Estimated by a model fitted to DFT

YbHg (111)/tetragonal GeO₂ (101) by estimated r²SCAN+rVV10 (remark: this method failed a lab check: work of separation) => work per unit area to separate the interface into two free surfaces 2.56 J/m²
Sr (111)/CuAl2-structured Ta₂B (101) stack by estimated r²SCAN+rVV10 (remark: this method has passed no lab check, and failed one on pairs that react) => reversible work per unit area to separate the interface into two free surfaces 2.11 J/m²
SiTe₂ (101̄0)/In (101) by estimated r²SCAN+rVV10 => work per unit area to separate the interface into two free surfaces 0.28 J/m²
Pm-3m LaMg(100) on P-3m1 MgI2(01-11) by estimated r²SCAN+rVV10 (remark: this method failed a lab check: work of separation) => work per unit area to separate the interface into two free surfaces 0.81 J/m²
I4/mmm MoSi2(001) on P63/mmc Hf(0001) by estimated r²SCAN+rVV10 => work per unit area to separate the interface into two free surfaces 4.44 J/m²
BaNbO₃ (111)/ScAl₃N₄ (010) [wurtzite (11-20)] by estimated r²SCAN+rVV10 (remark: this method failed a lab check: work of separation) => work per unit area to separate the interface into two free surfaces 2.34 J/m²
MgGeO₃ (111̄)/Ca₂GeO₄ (100) by estimated r²SCAN+rVV10 => work per unit area to separate the interface into two free surfaces 1.19 J/m²
C2/m TiO(001) on P63/mmc NiSb(10-10) by estimated r²SCAN+rVV10 => work per unit area to separate the interface into two free surfaces 1.81 J/m²
HfB₂ (101̄1)/Mo₂GaC (0001) by estimated r²SCAN+rVV10 => work per unit area to separate the interface into two free surfaces 4.91 J/m²
YPt₂ (111)/KBr (110) by estimated r²SCAN+rVV10 (remark: this method failed a lab check: work of separation) => work per unit area to separate the interface into two free surfaces 0.64 J/m²
CoGa (110)/SrMg₂As₂ (0001) by estimated r²SCAN+rVV10 (remark: this method failed a lab check: work of separation) => work per unit area to separate the interface into two free surfaces 1.21 J/m²
Nb₃Sn (100)/Y₃TaO₇ (010) by estimated r²SCAN+rVV10 (remark: this method failed a lab check: work of separation) => work per unit area to separate the interface into two free surfaces 1.67 J/m²
CuSbS₂ (001)/Bi₂O₂S (110) by estimated r²SCAN+rVV10 => work per unit area to separate the interface into two free surfaces 0.54 J/m²
I41/amd HfSiO4(101) on F-43m CdTe(110) by estimated r²SCAN+rVV10 => work per unit area to separate the interface into two free surfaces 0.47 J/m²
Pnma CoB(210) on P4/nmm ZrSiS(001) by estimated r²SCAN+rVV10 => work per unit area to separate the interface into two free surfaces 1.13 J/m²
Pm-3m ZrRu(110) on I4/mmm WSi2(101) by estimated r²SCAN+rVV10 => work per unit area to separate the interface into two free surfaces 3.93 J/m²